At the ML-r²SCAN+rVV10 level, Ga-Bi-O glass (cation ratio Ga:Bi = 71:29) (remark: a learned potential made the glass) shows a Young's modulus of 76 GPa.
At the ML-r²SCAN+rVV10 level, Zr-Hf-Ti-O glass (cation ratio Zr:Hf:Ti = 47:28:25) (remark: a learned potential made the glass) shows a Young's modulus of 138 GPa.
At the ML-r²SCAN+rVV10 level, Hf-Zr-Si-O glass (cation ratio Hf:Zr:Si = 37:36:27) (remark: a learned potential made the glass) shows a Young's modulus of 116 GPa.
At the ML-r²SCAN+rVV10 level, aluminum silicon titanium hafnium oxide glass (Al<sub>0.77</sub>Si<sub>0.11</sub>Ti<sub>0.06</sub>Hf<sub>0.06</sub>O<sub>1.615</sub>) (remark: a learned potential made the glass) shows a Young's modulus of 147 GPa.
According to ML-r²SCAN+rVV10, zinc indium tungsten oxide glass (In/(Zn+In+W) = 0.2, W/(Zn+In+W) = 0.19) (remark: a learned potential made the glass) has a Young's modulus of 80 GPa.
According to ML-r²SCAN+rVV10, Te-Se-Ge glass (30 at.% Se and 21 at.% Ge, balance Te) (remark: a learned potential made the glass) has a Young's modulus of 17.2 GPa.
According to ML-r²SCAN+rVV10, amorphous Ir71Si29 oxynitride with 44% N (remark: a learned potential made the glass) has a Young's modulus of 122 GPa.
According to ML-r²SCAN+rVV10, amorphous P43H30Hf27 at 3.483 g/cm³ (remark: a learned potential made the glass) has a Young's modulus of 269 GPa.